Surrogate-model predictions

* cubic InAs(110) deposited on cubic ScNiBi(110): surrogate r2SCAN+rVV10 ideal work of separation (W_sep) 1.8 J/m^2
* cubic LaPd3(111) deposited on ε-GaSe(0001): surrogate r2SCAN+rVV10 (remark: this method failed a lab check: work of separation) ideal work of separation (W_sep) 0.7 J/m^2
* cubic LaPb3(100) deposited on hexagonal Ti(0001): surrogate r2SCAN+rVV10 ideal work of separation (W_sep) 2.6 J/m^2
* tetragonal LaCuOSe(100) deposited on orthorhombic Sr2Ta2O7(010): surrogate r2SCAN+rVV10 ideal work of separation (W_sep) 0.9 J/m^2
* I41md NbAs(001) on C2/m In2Ge2O7(010): surrogate r2SCAN+rVV10 (remark: this method failed a lab check: work of separation) ideal work of separation (W_sep) 2.9 J/m^2
* monoclinic Ta2Te3(20-1) deposited on rhombohedral KYS2(0001): surrogate r2SCAN+rVV10 (remark: this method failed a lab check: work of separation) ideal work of separation (W_sep) 0.3 J/m^2
* orthorhombic TiSi(001) deposited on monoclinic TaSb2(20-1): surrogate r2SCAN+rVV10 ideal work of separation (W_sep) 1.6 J/m^2
* cubic Ca(100) deposited on fluorite-type NiSi2(111): surrogate r2SCAN+rVV10 ideal work of separation (W_sep) 2.3 J/m^2
* orthorhombic Ni3B(010) deposited on hexagonal perovskite Ba5Ta4O15(0001): surrogate r2SCAN+rVV10 (remark: this method failed a lab check: work of separation) ideal work of separation (W_sep) 1.2 J/m^2
* bcc Nb(111) deposited on cubic YP(100): surrogate r2SCAN+rVV10 ideal work of separation (W_sep) 2.2 J/m^2
* cubic SrMg(100) deposited on cubic PbTe(100): surrogate r2SCAN+rVV10 (remark: this method failed a lab check: work of separation) ideal work of separation (W_sep) 1.1 J/m^2
* hexagonal CaIn2P2(0001) deposited on hexagonal Al5C3N(0001): surrogate r2SCAN+rVV10 ideal work of separation (W_sep) 0.8 J/m^2
* orthorhombic FeAl6(001) deposited on cubic HfO2(111): surrogate r2SCAN+rVV10 (remark: this method failed a lab check: work of separation) ideal work of separation (W_sep) 1.2 J/m^2
* orthorhombic perovskite SrRuO3(010) deposited on fcc Rh(110): surrogate r2SCAN+rVV10 ideal work of separation (W_sep) 3.2 J/m^2
* cubic K2Pt(110) deposited on orthorhombic antiperovskite Ba3GeO(010): surrogate r2SCAN+rVV10 ideal work of separation (W_sep) 0.8 J/m^2
* bcc Na(110) deposited on tetragonal Pd4S(110): surrogate r2SCAN+rVV10 ideal work of separation (W_sep) 1.9 J/m^2